Estimates for ideal, clean interfaces

compound & functional & remark & result \\
\hline
fluorite-type NiSi2(110) grown on cubic ThN(100) & surrogate r2SCAN+rVV10 & - & separation work 2.3 J/m^2 \\
tetragonal ZrH2(101) grown on tetragonal CuAu(101) & surrogate r2SCAN+rVV10 & - & separation work 2.4 J/m^2 \\
D022 NbGa3(101) grown on monoclinic ZrO2(11-1) & surrogate r2SCAN+rVV10 & this method failed a lab check: work of separation & separation work 1 J/m^2 \\
Pbca ZnSb(100) on R-3m Ba2NF(10-14) & surrogate r2SCAN+rVV10 & - & separation work 1 J/m^2 \\
fluorite-type DyH2(111) grown on hexagonal YB2(10-11) & surrogate r2SCAN+rVV10 & - & separation work 1.8 J/m^2 \\
Ta2O5(100)–Bi(0001) interface & surrogate r2SCAN+rVV10 & this method failed a lab check: a work of adhesion's change between two substrates & ideal work of separation (W_sep) 0.3 J/m^2 \\
corundum-structured Ga2O3(0001)–Y(0001) interface & surrogate r2SCAN+rVV10 & this method failed a lab check: a work of adhesion's change between two substrates & ideal work of separation (W_sep) 3 J/m^2 \\
cubic NbN(100) grown on monoclinic LaTaO4(100) & surrogate r2SCAN+rVV10 & this method failed a lab check: work of separation & separation work 1.1 J/m^2 \\
hexagonal TaB2(10-11) grown on hexagonal MoC(10-10) & surrogate r2SCAN+rVV10 & - & separation work 3.8 J/m^2 \\
cubic RuAl(110) grown on cubic PtSn2(110) & surrogate r2SCAN+rVV10 & - & separation work 2.6 J/m^2 \\
cubic CoGa(110) grown on orthorhombic Si2N2O(110) & surrogate r2SCAN+rVV10 & this method failed a lab check: work of separation & separation work 1.5 J/m^2 \\
cubic Co2MnGa(111) grown on hexagonal NbN(10-11) & surrogate r2SCAN+rVV10 & - & separation work 4.3 J/m^2 \\